Machine-learning estimates, not calculations

La on Zr's site next to interstitial Cr in HfZrO4 (Pc) (an ordered alloy) was studied in ML-DFT-HSE06, where its binding energy Eb (EF at midgap, energy released on pairing) equals 0.64 eV.